Compound, Space group, System, Theory, Remark, Result
hexagonal Pb2Mo3O8, P6_3mc, "Pb_Mo + Mo_Pb antisite pair, charge: 0", ML-r2SCAN+U, -, energy required to interchange two atoms on nearby lattice sites 3.23 eV
(O2)HgF5, C2, -, ML-HSE06, -, clamped-ion dielectric permittivity ε(∞) 3.13
a-As0.3Te0.48Se0.22, -, -, an ML model of a learned potential, -, density 5.12 g/cm^3
Mn in Ti at 600 K, -, -, ML-r2SCAN, -, ΔG_seg at grain boundaries -0.17 eV
amorphous Al70As19Y11 oxide, -, -, an ML model of a learned potential, -, density 3.46 g/cm^3
orthorhombic Be2Al2O5, C222_1, temperature: 300, ML-r2SCAN, -, "isotope-pure κph at T = 300 K, averaged over directions (BTE, r2SCAN) 33 W/mK"
a-B0.49Bi0.34Al0.17O1.5, -, -, ML-r2SCAN+rVV10, a learned potential made the glass, energy of formation ΔEf -2.22 eV atom⁻¹
monoclinic Ba2SrIr3O12, Cm, -, ML-r2SCAN, -, rigidity modulus 47.9 GPa
monoclinic Cs9Ac3La4Gd2S18, C2/m, -, ML-r2SCAN and r2SCAN+rVV10, -, static εr 12.2
amorphous Fe81Co14Mo5, -, -, ML-r2SCAN, a learned potential made the glass; the modulus is about 15% above a fully relaxed glass's, modulus of elasticity in tension 154 GPa
triclinic KRb4NaCa3Cu2Cl16, P-1, -, ML-r2SCAN+rVV10, -, hole effective mass mp* 16.8 mₑ
Ti2FeP, P21/m, -, ML-r2SCAN+rVV10, without LO-TO splitting, highest-frequency Γ mode without LO–TO splitting 404 1/cm
ZrV5Sb2, P-4m2, -, ML-r2SCAN, -, E_form -0.27 eV atom⁻¹
Rh in Ta at 550 K, -, -, ML-r2SCAN, -, ΔG_seg at grain boundaries -0.61 eV
SnB2O4, Ama2, "(010) surface, from the bulk band edges", ML-HSE06, -, E_vac − E_VBM 6.44 eV
LaYb3Ge3S3, P4/mmm, -, ML-r2SCAN+D4, -, E_form -1.58 eV atom⁻¹
P6/mmm YGa2(11-20) on Fm-3m Au(110), -, -, ML-r2SCAN+rVV10, this method failed a lab check, work per unit area to separate the interface into two free surfaces 2.73 J/m2
rhombohedral AgScO2 (0001)/rhombohedral Sr2NI (0001), -, -, ML-r2SCAN+rVV10, this method failed a lab check, work per unit area to separate the interface into two free surfaces 0.59 J/m2
tetragonal Sr4Al10Pd2RuRh, P4/mmm, -, ML-r2SCAN, -, plasma frequency 3.39 eV
SnTe, Pnma, "I on Te's site, in the growth that favours it most", ML-r2SCAN+rVV10 with HSE06 band edges, further charges may be stable, defect formation energy with EF halfway between the VBM and CBM 0.54 eV
I41md NbAs(001) on Pnma Sr2Sn(100), -, -, ML-r2SCAN+rVV10, this method failed a lab check, work per unit area to separate the interface into two free surfaces 1.71 J/m2
Ca2GeO4, Pbam, interstitial Ge, ML-r2SCAN with HSE06 band edges, further charges may be stable, (+1/0) thermodynamic transition level above the valence band edge 3.62 eV
Pm-3m LaB6(111) on P-3m1 Ge2As2Te5(0001), -, -, ML-r2SCAN+rVV10 with HSE06 band edges, this method failed a lab check, electron Schottky barrier -0.10 eV
triclinic Cs2Sb3As9Se27S, P-1, -, ML-r2SCAN+rVV10, -, electron effective mass m* 1.01 mₑ
rhombohedral BeW6S12, R3, -, ML-PBEsol, -, predicted bandgap 1.02 eV
Li3Ga7Si3Ge3, C2/c, Al on Si's site, ML-r2SCAN with HSE06 band edges, further charges may be stable, acceptor ionization energy (0/-1) 0.00 eV
TaPt3/c-BN (110), -, -, ML-r2SCAN with HSE06 band edges, this method failed a lab check, electron Schottky barrier 3.07 eV
"amorphous silicon boron barium oxynitride (B/(Si+B+Ba) = 0.29, Ba/(Si+B+Ba) = 0.2, N/(N+O) = 0.5)", -, -, ML-r2SCAN+rVV10, a learned potential made the glass, modulus of elasticity in tension 78 GPa
NbS2/1L MoTe2 contact, -, -, ML-r2SCAN+rVV10, -, unrelaxed interfacial cleavage energy 0.37 J/m2
a-Ti0.82Sc0.13Zr0.05O1.94, -, -, ML-r2SCAN, a learned potential made the glass, static relative permittivity 29.9
amorphous Co51La49 oxide, -, -, ML-r2SCAN+rVV10, a learned potential made the glass, modulus of elasticity in tension 81 GPa
triclinic RbLaNb2O7, P1, -, ML-HSE06, -, predicted bandgap 3.56 eV